Neural-network predictions for possibly hypothetical materials (not calculations):

1. CsY(SO4)2 (space group P-3): ML-r2SCAN hole eff. mass 11.1 mₑ
2. glassy (In2O3)0.488(SiO2)0.425(Ga2O3)0.087: ML-r2SCAN (remark: a learned potential made the glass) ε(0) 12.0
3. LaNdZr2O7 (space group Imma), (100) surface: ML-r2SCAN γ_surf 1.42 J/m^2
4. GaFe2B2Mo (space group R3): ML-r2SCAN predicted bandgap 0.00 eV
5. amorphous As96Sc4 oxide: ML-r2SCAN (remark: a learned potential made the glass) predicted band gap (tail states included) 3.23 eV
6. rubidium hexafluorotantalate (RbTaF6) (space group R-3), antisite Ta on the Rb sublattice: ML-r2SCAN with HSE06 band edges (remark: further charges may be stable) transition level ε(0/-) measured from the VBM 7.55 eV
7. amorphous Al59Mo41 oxide: ML-r2SCAN with HSE06's shift (remark: a learned potential made the glass; this method failed a lab check) predicted Tauc gap 4.06 eV
8. glassy Si0.76Y0.24O1.64N0.16: ML-r2SCAN (remark: a learned potential made the glass) formation energy -2.92 eV per atom
9. Cu2HgSiTe4 (space group I-4), (110) surface: an ML model of the study of adsorption in HSE06+D4 (starting from r2SCAN+rVV10's structures) ΔE_S* (HSE06+D4) -0.38 eV
10. junction between Si0.78125Ge0.21875 and Si0.96875Ge0.03125 grown on Si(001): ML-HSE06 + SOC (remark: this method failed a lab check) conduction-band edge of Si0.96875Ge0.03125 above that of Si0.78125Ge0.21875 -0.06 eV
11. Pnnm NiSb2(010)/P-4m2 AlInAs2(100) [zincblende (110)]: ML-r2SCAN+rVV10 with HSE06 band edges (remark: this method failed a lab check) electron barrier height 0.74 eV
12. R-3m Bi(01-12)/F-43m AlAs(110): ML-r2SCAN+rVV10 with HSE06 band edges (remark: this method failed a lab check) electron barrier height 0.99 eV
13. K2Pu2SbTeCl8 (space group P2/m): ML-r2SCAN+rVV10 Drude plasma frequency 0.61 eV
14. Cs7RbMn4H36 (space group P6_3/mmc): ML-HSE06 predicted bandgap 4.47 eV
15. Mn5AlCuO10 (space group P-1), temperature: 300: ML-r2SCAN isotope-pure κ_ph at T = 300 K, averaged over directions (BTE, r2SCAN) 9.5 W/(m K)
16. TlCrS2 (space group R3m): ML-r2SCAN (remark: without LO-TO splitting) maximum zone-center phonon frequency (no LO-TO splitting) 327 cm-1